Rough figures, taken from calculations and perturbed at random.

The short answer is that the approximate DFT (r2SCAN) highest solute-jump saddle-point energy E_sp for diffusion of the As_{Si}-v_{Si} complex in SiC (P6₃mc, 4H, charge state +1) (remark: The program warned of excitonic_instability at the lowest form or on the highest hop, so an electronic state may not be the lowest; At the highest saddle the closed shell isn't the lowest electronic state; If the spin changes on the way, to 2 unpaired electrons, the barrier in r2SCAN could be as low as 5.51 eV) is 6.21 eV.
With approximate HSE06 + SOC, the valence band discontinuity ΔE_v (positive if higher in Zn₀.₅Cd₀.₅S) for Zn0.5Cd0.5S/Ge on Ge(110) is about -1.91 eV.
Checked the approximate r2SCAN+rVV10 W_sep for an Ag₃Sn (001) (Pmmn)/HfRu (100) (Pm3̄m) junction and got about 2.7 J m-2.
The W_sep for an Ar (100) (Fm3̄m)/CsPbCl₃ (100) (Pm3̄m) junction, according to approximate r2SCAN+rVV10, is about 0.28 J m-2.
Approximate r2SCAN (VASP, on a learned potential's structure, mesh ang: 32) puts the mean segregation energy ΔE_seg per point defect for a Σ5(310) W GB with P_i at site 1 at about -3.27 eV.
[approximate DFT (r2SCAN)] The energy of segregation to the interface from within Si₀.₅Ge₀.₅ for In substituting for Ge or Si at the interface between Si₀.₅Ge₀.₅ and the Ge(001) substrate (0.78×10¹⁴ atoms/cm²) (remark: the alloy is an ordered stand-in) is about -0.13 eV.
For Al on Zr's site next to Sr on Zr's site in monoclinic ZrO2 (P21/c) (remark: the host may rearrange around Al_Zr–Sr_Zr(0); the host may rearrange around Sr_Zr(0)), the pair binding energy for neutral defects (positive = bound) at the approximate hybrid DFT (HSE06) level of theory is 1.9 eV.
The approximate hybrid DFT (HSE06) number for the energy of segregation to the interface from within GaN of Bi in place of N at the interface of AlN on GaN(0001) (2.85×10¹⁴ per cm²) is 0.03 eV.
In approximate DFT (r2SCAN), the ΔG_seg (bulk → GB) associated with Ta with Al in solid solution (800 K) is about -0.39 eV.
